trigonal Co$_{2}$AlSi$_{2}$(0001)/InSe(0001) [P$\bar{6}$m2] by ML-r2SCAN+rVV10 with HSE06 band edges (remark: this method failed a lab check) → E$_{c}$ − E$_{F}$ at the interface 0.15 eV
cubic Sr$_{3}$SnO(100)/HoTaO$_{4}$(010) [P2/c] by ML-r2SCAN+rVV10 with HSE06 band edges (remark: this method failed a lab check; 4f levels left out) → E$_{c}$ − E$_{F}$ at the interface 0.67 eV
P21/m NbSe3(001) on F-43m CdSe(110) by ML-r2SCAN+rVV10 with HSE06 band edges (remark: this method failed a lab check) → E$_{c}$ − E$_{F}$ at the interface 0.26 eV
cubic HfRu(111)/tetragonal Zr$_{3}$GeO$_{8}$(101) by ML-r2SCAN+rVV10 with HSE06 band edges (remark: this method failed a lab check) → E$_{c}$ − E$_{F}$ at the interface 1.35 eV
cubic Nb(110)/cubic K$_{2}$Te(110) by ML-r2SCAN+rVV10 with HSE06 band edges (remark: this method failed a lab check) → E$_{c}$ − E$_{F}$ at the interface 0.22 eV
P-3m1 Ti2O(0001) on I-42d AgAlSe2(101) by ML-r2SCAN+rVV10 with HSE06 band edges (remark: this method failed a lab check) → E$_{c}$ − E$_{F}$ at the interface 0.48 eV
orthorhombic ScGe(111)/trigonal SrZn$_{2}$P$_{2}$(0001) by ML-r2SCAN+rVV10 with HSE06 band edges (remark: this method failed a lab check) → E$_{c}$ − E$_{F}$ at the interface 0.77 eV
TiSi$_{2}$(001) [Fddd]/cubic LiBr(100), coincidence cell 2 by ML-r2SCAN+rVV10 with HSE06 band edges (remark: this method failed a lab check) → E$_{c}$ − E$_{F}$ at the interface 2.48 eV